crystal  space group  case  method  remark  result
Sn on diamond(111)  -  -  ML-r2SCAN with HSE06 band edges  this method failed a lab check  electron barrier height 4.16 eV
amorphous Fe71Nb14Si15  -  -  ML-r2SCAN  a learned potential made the glass  formation energy -0.02 eV atom⁻¹
trigonal MnPS3  P-31m, no. 162  -  ML-r2SCAN+rVV10  -  conduction-band effective mass 1.51 m₀
TiRh on 4H-SiC(0001)  -  -  ML-r2SCAN with HSE06 band edges  this method failed a lab check  electron barrier height 1.23 eV
RuVO5  C2/c  interstitial Ru  ML-r2SCAN with HSE06 band edges  further charges may be stable  (0/-) level relative to the valence band maximum 1.73 eV
Zr7GeSi2  I4/mmm  -  ML-r2SCAN  -  Drude plasma frequency 2.99 eV
Zr2Pt4Ga3  C2/m  -  ML-r2SCAN  -  formation energy -0.93 eV atom⁻¹
ScWO4  P-1  (-111) surface  ML-r2SCAN  -  IP 4.94 eV